These calculated values have been blurred a little, so none is exact

Crystal & Space group & Case & Theory & Remark & Result \\
\hline
beta-Ga$_2$O$_3$ & - & Zn$_{Ga}$–V$_{Ga}$ & approximate HSE & Zn_Ga–v_Ga can rearrange into a lower defect; v_Ga can rearrange into a lower defect & binding energy (positive if they attract) (between neutral defects) 1.23 eV \\
corundum (Al$_2$O$_3$) & - & C$_{Al}$–Hf$_{Al}$ & approximate HSE & C_Al–Hf_Al(-3) has rearranged away from the named sites; the host may rearrange around C_Al–Hf_Al(-3); the host may rearrange around C_Al(-3) & binding energy (positive if they attract) (C_Al(-3) + Hf_Al(0) → C_Al–Hf_Al(-3)) 2.93 eV \\
diamond cubic Si & Fd-3m & As on Si's site next to Zn on Si's site & approximate HSE & - & binding energy (positive if they attract) (between neutral defects) 2.42 eV \\
wurtzite GaN & P6$_3$mc, no. 186 & As$_{N}$–Ca$_{Ga}$ & approximate HSE & As_N–Ca_Ga can rearrange into a lower defect & binding energy (positive if they attract) (As_N(+1) + Ca_Ga(0) → As_N–Ca_Ga(+1)) 0.73 eV \\
ferroelectric orthorhombic HfO$_2$ & - & Si$_{Hf}$–Y$_{Hf}$ & approximate HSE & - & binding energy (positive if they attract) (Fermi level at the conduction band's bottom) -0.05 eV \\
bixbyite In2O3 & Ia-3 & N on O's site next to Ti on In's site & approximate HSE & - & binding energy (positive if they attract) (N_O(+1) + Ti_In(+1) → N_O–Ti_In(+2)) 0.78 eV \\
4H-SiC & P6$_3$mc, no. 186 & Ti$_{Si}$–H$_{i}$ & approximate HSE & - & binding energy (positive if they attract) (Fermi level at mid-gap) 1.37 eV \\
alpha-quartz SiO2 & P3221 & Sn on Si's site next to interstitial K & approximate HSE & - & binding energy (positive if they attract) (Sn_Si(0) + K_i(+1) → Sn_Si–K_i(+1)) 0.23 eV \\
m-ZrO$_2$ & - & C$_{O}$–Mg$_{Zr}$ & approximate HSE & - & binding energy (positive if they attract) (between neutral defects) 5.3 eV \\
2H-MoS$_2$ & - & O$_{S}$–W$_{Mo}$ & approximate HSE & - & binding energy (positive if they attract) (Fermi level at the conduction band's bottom) -0.4 eV \\
rock-salt MgO & - & F$_{O}$–Sc$_{Mg}$ & approximate HSE & - & binding energy (positive if they attract) (F_O(+1) + Sc_Mg(+1) → F_O–Sc_Mg(+2)) -1.2 eV \\
wurtzite AlN & - & Ga$_{Al}$–Hf$_{Al}$ & approximate HSE & - & binding energy (positive if they attract) (Ga_Al(0) + Hf_Al(+1) → Ga_Al–Hf_Al(+1)) -0.11 eV \\